{"formula": "AlSiTe3", "sg": "P-31m", "xc": "ML-r2SCAN+rVV10", "mh [m0]": 0.6}